formula	space group	theory	Im ε_inter at ħω = 2 eV
Nb3Ir4P3	Pnma	ML-r2SCAN	26.7
Sn3Ni4MgLa2	P-4m2, tetragonal	ML-r2SCAN	13.4
ScCa3Sr2	Cmmm, orthorhombic	ML-r2SCAN	5.99
Ni6Al4Nb3Mn3Ti2	I4/mmm, tetragonal	ML-r2SCAN	24.8
Y17ZnCdSi11Pt	P1, triclinic	ML-r2SCAN	16.1
Li2MgGe	R-3m	ML-r2SCAN	15.7
La8P3Rh16C12N	P-4m2, tetragonal	ML-r2SCAN	16.1
Mg2Rh9Ta	P4/mmm	ML-r2SCAN	26.2
PdBi2	Cmcm	ML-r2SCAN+rVV10	25.3
Ca2Pt3Zn	P-3m1	ML-r2SCAN	14.6
Mg6Ni2Au	P-3m1	ML-r2SCAN	23.1
InZn4Ag	Cmmm, orthorhombic	ML-r2SCAN	23.8
Zn5Ga4Ge	C2/m, monoclinic	ML-r2SCAN	28.7
Pd12Mg6HfCa2	P321, trigonal	ML-r2SCAN	14.5
YPd8	I4/mmm	ML-r2SCAN	16.3
Pr3Ni6Ga2	Im-3m	ML-r2SCAN	25.2
Ir2Mg2Si	P4/mbm, tetragonal	ML-r2SCAN	13.2
GaPd2SrSb	P4/nmm, tetragonal	ML-r2SCAN	9.0
NaAg4Se5	I4/m, tetragonal	ML-r2SCAN	3.79
Ba2AuIn6	P-3	ML-r2SCAN	17.4
BiZn3Mg3P	I212121, orthorhombic	ML-r2SCAN	24.4
CuIrYbCa	R3m, rhombohedral	ML-r2SCAN+rVV10	15.2
Pr5As3	P63/mcm	ML-r2SCAN+rVV10	9.5
Mg5Zn6InSi3Rh3	Pm	ML-r2SCAN	18.8
MoZrB3	Cmcm, orthorhombic	ML-r2SCAN	22.0
Sn2Ag8Sr	Immm, orthorhombic	ML-r2SCAN	13.2
CoRh4La2P3	P-4m2, tetragonal	ML-r2SCAN	17.3
Ga4Cu2LiSr	R-3m, rhombohedral	ML-r2SCAN	14.4
Ti3CoGa3Ge2	P-62m	ML-r2SCAN	21.3
NiMg3Nb12	Pmmm, orthorhombic	ML-r2SCAN	26.6
MgPt4Hf2Ge	Fdd2	ML-r2SCAN	21.1
Al3Pd2	P-3m1, trigonal	ML-r2SCAN	13.0